crystal	method	remark	electron barrier [eV]
Hf3Si2 contact to ZnO(0001)	ML-r2SCAN with HSE06 band edges	this method failed a lab check	-0.69
ErSb on GaN(10-10)	ML-r2SCAN with HSE06 band edges	this method failed a lab check; 4f levels left out	0.81
NiAs2 on diamond(111)	ML-r2SCAN with HSE06 band edges	this method failed a lab check	4.10
CuSe2 contact to SiGe(110)	ML-r2SCAN with HSE06 band edges	this method failed a lab check	0.52
Sc5Si3 on Si(110), with segregated Cl	ML-r2SCAN with HSE06 band edges	this method failed a lab check	0.23
Au2Bi contact to β-Ga2O3(100)	ML-r2SCAN with HSE06 band edges	this method failed a lab check	0.55
PtCoO2 contact to GaN(10-10)	ML-r2SCAN with HSE06 band edges	this method failed a lab check	1.47
Zr2Si contact to CdSe(0001)	ML-r2SCAN with HSE06 band edges	this method failed a lab check	-0.54
Mg2Er on Ge(110)	ML-r2SCAN with HSE06 band edges	this method failed a lab check; 4f levels left out	0.51
LaGe contact to 6H-SiC(0001)	ML-r2SCAN with HSE06 band edges	this method failed a lab check	0.77
FeNi on AlN(000-1)	ML-r2SCAN with HSE06 band edges	this method failed a lab check	2.97
Ni2Si contact to diamond(111)	ML-r2SCAN with HSE06 band edges	this method failed a lab check	4.46